Estimated by a model fitted to DFT

Si, complex formed by interstitial Cr and interstitial Cu; ML-HSE06 hybrid DFT (remark: shallow levels aren't counted); E(+/0) - E<sub>VBM</sub> 1.07 eV
sapphire (Al<sub>2</sub>O<sub>3</sub>), complex formed by interstitial Cu and interstitial H; surrogate HSE06 hybrid DFT; binding energy of the complex (positive = bound) for p-type limit, E<sub>F</sub> = E<sub>v</sub> -0.96 eV
InP, complex formed by substitutional S on the P site and interstitial vanadium; ML-estimated HSE06 hybrid DFT; binding energy of the complex (positive = bound) for S<sub>P</sub><sup>+</sup> + vanadium<sub>i</sub><sup>0</sup> + e⁻ → (S<sub>P</sub>-vanadium<sub>i</sub>)<sup>0</sup> 0.29 eV
β-Si<sub>3</sub>N<sub>4</sub>, complex formed by substitutional Fe on the Si site and substitutional S on the N site; surrogate HSE06 hybrid DFT; binding energy of the complex (positive = bound) for n-type limit, E<sub>F</sub> = E<sub>c</sub> -0.22 eV
4H-SiC (P63mc), Sc on Si's site next to interstitial N; ML-predicted HSE06 hybrid DFT; binding energy of the complex (positive = bound) for Sc<sub>Si</sub><sup>0</sup> + N<sub>i</sub><sup>+</sup> → (Sc<sub>Si</sub>-N<sub>i</sub>)<sup>+</sup> 1.35 eV
HfZrO4 (Pc), Mn on Hf's site next to Re on Zr's site, an ordered alloy; ML-predicted HSE06 hybrid DFT; binding energy of the complex (positive = bound) for Mn<sub>Hf</sub><sup>+</sup> + Re<sub>Zr</sub><sup>3+</sup> → (Mn<sub>Hf</sub>-Re<sub>Zr</sub>)<sup>4+</sup> -0.18 eV
m-HfO<sub>2</sub>, complex formed by substitutional Br on the O site and substitutional Mg on the Hf site; ML-predicted HSE06 hybrid DFT (remark: shallow levels aren't counted); E<sub>CBM</sub> - E(+/-) 4.21 eV
m-ZrO<sub>2</sub>, complex formed by substitutional F on the O site and interstitial Ni; surrogate HSE06 hybrid DFT; binding energy of the complex (positive = bound) for F<sub>O</sub><sup>+</sup> + Ni<sub>i</sub><sup>0</sup> → (F<sub>O</sub>-Ni<sub>i</sub>)<sup>+</sup> 0.19 eV
h-BN, complex formed by substitutional Zn on the B site and the B self-interstitial; surrogate HSE06 hybrid DFT (remark: shallow levels aren't counted); E(2+/+) - E<sub>VBM</sub> 0.28 eV
GaN, migration of the Li<sub>Ga</sub>–Va<sub>Ga</sub> pair, q = -5; ML-r2SCAN meta-GGA; migration barrier 1.87 eV
bixbyite In<sub>2</sub>O<sub>3</sub>, complex formed by substitutional C on the In site and substitutional S on the O site; ML-HSE06 hybrid DFT (remark: shallow levels aren't counted); E(7+/5+) - E<sub>VBM</sub> 0.35 eV
cubic C (No. 227), complex formed by a Sb substitutional and interstitial Fe; ML-estimated HSE06 hybrid DFT; binding energy of the complex (positive = bound) for n-type limit, E<sub>F</sub> = E<sub>c</sub> 2.24 eV